# Values estimated by a neural network (not first-principles results)

- Sc6AuAg5 [Cmmm]: ML-DFT (r2SCAN) C33 123 GPa
- La2GaAu2 [C2/m]: ML-DFT (r2SCAN) C33 96 GPa
- TiMoSi2 [P4/mbm]: ML-DFT (r2SCAN) C33 358 GPa
- monoclinic Ag2ZnGeOS3 [Cm]: ML-r²SCAN+rVV10 C33 91 GPa
- Li27Hf2Mo18O21 [P63/mmc]: ML-DFT (r2SCAN) C33 233 GPa
- hexagonal Zn2Ga11Cu6Bi2 [P6_3mc]: ML-DFT (r2SCAN) C33 112 GPa
- Y3CuS2 [Immm]: ML-DFT (r2SCAN) C33 138 GPa
- orthorhombic HfTiIr [Imma]: ML-DFT (r2SCAN) C33 307 GPa
- monoclinic magnesium tetrafluoroborate [C2/c]: ML-r²SCAN+rVV10 C33 56 GPa
- tetragonal SrHg2In2 [I4/mmm]: ML-DFT (r2SCAN) C33 74 GPa
- TiRh4Zn2Ga [P4/mmm]: ML-DFT (r2SCAN) C33 309 GPa
- tetragonal YNi6Si6 [P-4b2]: ML-DFT (r2SCAN) C33 303 GPa